Surrogate-model predictions

[estimated r²SCAN+rVV10] B-terminated MoB2(0001)/Fe(110) interface (remark: this method has passed no lab check, and failed one on pairs that react): ideal work of separation (W_sep) = 4.75 J m⁻²
[estimated r²SCAN+rVV10] ScB12(110) (Fm-3m)/ZnF2(100) (P4_2/mnm) interface (remark: this method failed a lab check: work of separation): separation work = 2.06 J m⁻²
[estimated r²SCAN+rVV10] SrMg(111) (Pm-3m)/InS(101) (Pnnm) interface (remark: this method failed a lab check: work of separation): separation work = 1.76 J m⁻²
[estimated r²SCAN+rVV10] P4/mmm TiAl(001) on F-43m BN(111)B (remark: this method failed a lab check: work of separation): separation work = 4.41 J m⁻²
[estimated r²SCAN+rVV10] LaCu2(10-11) (P6/mmm)/VFeSb(110) (F-43m) interface (remark: this method failed a lab check: work of separation): separation work = 2.58 J m⁻²
[estimated r²SCAN+rVV10] Ba2ZnAs2(010) (Ibam)/AgCd2GaS4(100) (Pmn2_1) interface: separation work = 1.09 J m⁻²
[estimated r²SCAN+rVV10] corundum-type In2O3(0001)/NiAl(110) interface (remark: this method failed a lab check: a work of adhesion's change between two substrates): ideal work of separation (W_sep) = 2.1 J m⁻²
[estimated r²SCAN+rVV10] TeO3(01-12) (R-3c)/Ag2GeO3(010) (P2_12_12_1) interface: separation work = 1.53 J m⁻²
[estimated r²SCAN+rVV10] ScAs(100) (Fm-3m)/ZrB12(100) (Fm-3m) interface: separation work = 2.24 J m⁻²
[estimated r²SCAN+rVV10] Zr3Te(110) (I-4)/Sc5Si3(10-10) (P6_3/mcm) interface: separation work = 3.3 J m⁻²
[estimated r²SCAN+rVV10] PtIn2(110) (Fm-3m)/MgSc2S4(110) (Fd-3m) interface (remark: this method failed a lab check: work of separation): separation work = 0.77 J m⁻²
[estimated r²SCAN+rVV10] Rh2P(111) (Fm-3m)/BaB2Se6(001) (Cmce) interface (remark: this method failed a lab check: work of separation): separation work = 0.9 J m⁻²
[estimated r²SCAN+rVV10] RbI(100) (Fm-3m)/CdSe(11-20) (P6_3mc) interface: separation work = 0.32 J m⁻²
[estimated r²SCAN+rVV10] Nb(100) (Im-3m)/Ti9Se2(010) (Pbam) interface: separation work = 3.05 J m⁻²
[estimated r²SCAN+rVV10] I4/mcm W2B(001) on P4/nmm Bi2OS2(001) (remark: this method failed a lab check: work of separation): separation work = 2.97 J m⁻²
[estimated r²SCAN+rVV10] MgAu(100) (Pm-3m)/Pt2Si(112) (I4/mmm) interface: separation work = 3 J m⁻²
[estimated r²SCAN+rVV10] Pd(001) on IrSi(011) (MnP structure) (remark: this method has passed no lab check, and failed one on pairs that react): ideal work of separation (W_sep) = 3.74 J m⁻²
[estimated r²SCAN+rVV10] Cs2S(001) (Pnma)/MgGeP2(001) (I-42d) interface: separation work = 0.54 J m⁻²
[estimated r²SCAN+rVV10] Sn(101) (I4_1/amd)/TlF3(010) (Pnma) interface (remark: this method failed a lab check: work of separation): separation work = 2.26 J m⁻²
[estimated r²SCAN+rVV10] TiRu(100) (Pm-3m)/InSb(110) (F-43m) interface (remark: this method failed a lab check: work of separation): separation work = 2.57 J m⁻²
[estimated r²SCAN+rVV10] Hf3AlN(001) (Cmcm)/Ta2O5(100) (C2/c) interface (remark: this method failed a lab check: work of separation): separation work = 2.43 J m⁻²
[estimated r²SCAN+rVV10] CdTe(110) (F-43m)/RbTbSe2(10-14) (R-3m) interface: separation work = 0.38 J m⁻²
[estimated r²SCAN+rVV10] Ho(10-11) (P6_3/mmc)/YSb(100) (Fm-3m) interface: separation work = 1.68 J m⁻²
[estimated r²SCAN+rVV10] MoP(0001) (P-6m2)/Sn(101) (I4_1/amd) interface: separation work = 4.07 J m⁻²